Machine-learning estimates, not calculations

Q: What does surrogate r2SCAN give for S diffusing interstitially in HfSiO₄ [No. 141] (zircon-type, q=0)?
A: The migration barrier is 0.51 eV.